Values estimated by a neural network for known or invented materials (not first-principles results):

Task: estimate the ML-r2SCAN+rVV10 result for K(O2)F2 (C2/m).
Answer: electron band mass 9 mₑ

Q: What does ML-DFT-r2SCAN give for Sr3Al4O9 (P-1, no. 2)?
A: The E_form is -3.3 eV per atom.

Q: What does an ML model of the study of adsorption in HSE06 (starting from r2SCAN's structures) give for the (30-1) surface of Sr4Ge3N2 (P21/m)?
A: The energy of adsorption of CO from the Heyd–Scuseria–Ernzerhof (HSE06) functional is -1.1 eV.

Q: What does ML-DFT-r2SCAN give for ordered In0.8Ga0.2Sn (Cmmm, no. 65)?
A: The bulk resistivity at room temperature is 16 micro-ohm cm.

Q: What does ML-r2SCAN+rVV10 give for P63/mmc Ta2AlC(0001) on P63mc BeO(11-20) (remark: this method failed a lab check)?
A: The work of interfacial separation is 1.4 J m-2.

Q: What does ML-DFT-r2SCAN give for an Al gate on amorphous SiO2 (remark: a learned potential made the glass; this method failed a lab check)?
A: The effective work function is 3.9 eV.

Task: estimate the ML-DFT-r2SCAN result for Al3Re on amorphous ZrO2 (remark: a learned potential made the glass; this method failed a lab check).
Answer: effective work function 3.7 eV

Q: What does ML-DFT-r2SCAN give for a pair of Pd_Co and Co_Pd antisite defects in VCoPd (I4mm, no. 107) (charge: 0)?
A: The energy required to interchange two atoms on nearby lattice sites is 0.0 eV.